Compound	Symmetry	Functional	Interband ε2 (1 eV)
Sr2CaRh4Sb3	P-4m2	ML-r2SCAN	24.5
HfNb$_{2}$Cu	P4mm, #99	ML-r2SCAN	46.6
V3Fe2Co9Ni2	P4/mmm	ML-r2SCAN	51.9
VCoRuZn	F-43m, #216	ML-r2SCAN	40.2
Zr$_{2}$CoPd$_{3}$	P6$_{3}$/mmc, #194	ML-r2SCAN	47.5
YGdHg	P4/nmm, #129	ML-r2SCAN+rVV10	27.9
ZrPd$_{6}$Te	P4/mmm, #123	ML-r2SCAN	25.5
InSb$_{2}$P	Pccm, #49	ML-r2SCAN+rVV10	12.0
BaMg9Zn3	C2/m	ML-r2SCAN	59
La$_{2}$SrRh$_{2}$	P-4m2, #115	ML-r2SCAN	30.0
Ti$_{8}$PtC$_{4}$	P-6, #174	ML-r2SCAN	39.3
TiRu$_{2}$Cu	Pmmn, #59	ML-r2SCAN	48.2
YZr$_{2}$Cu$_{6}$	P4$_{2}$nm, #102	ML-r2SCAN	36.4
Ba$_{2}$Ag$_{4}$BiAs$_{3}$	P-4, #81	ML-r2SCAN+rVV10	10.4
Lu$_{5}$O$_{7}$	C2/m, #12	ML-r2SCAN	2.49
Mn$_{3}$CoAs	Pm-3m, #221	ML-r2SCAN	24.3
HfMo$_{2}$Ga$_{3}$	P4mm, #99	ML-r2SCAN	29.3
CuAgZn14	P4/mmm	ML-r2SCAN	46.8
Ca$_{2}$La$_{3}$Si$_{6}$Ge$_{5}$Pt$_{6}$	Immm, #71	ML-r2SCAN	24.6
Sr$_{3}$Pd$_{3}$Sb	Cmcm, #63	ML-r2SCAN	22.8
Sc$_{9}$Si$_{3}$Ni$_{3}$C$_{4}$S$_{9}$	C2/c, #15	ML-r2SCAN	9.2
Al$_{3}$Ag	Pm-3n, #223	ML-r2SCAN	72
Ba$_{5}$Sr$_{3}$Zn$_{4}$Au$_{11}$	P2/m, #10	ML-r2SCAN	25.3
RuMg$_{2}$	I4/mmm, #139	ML-r2SCAN	12.8
Y4MnFeAs5	Pmm2	ML-r2SCAN	12.2
Fe$_{2}$CuSi	F-43m, #216	ML-r2SCAN	15.0
Ca$_{2}$Zr$_{3}$Al$_{2}$Ir$_{2}$N$_{3}$	Cm, #8	ML-r2SCAN	26.3
Hf4Sb2BiS	P-6m2	ML-r2SCAN	30.2
MgZnSi	F-43m	ML-r2SCAN	0.500
ZrPtGa	P-62m	ML-r2SCAN	20.3
Mg2ZnAl6	P-3m1	ML-r2SCAN	68
Sc$_{2}$Zn$_{2}$Sn	P4/mbm, #127	ML-r2SCAN	36.3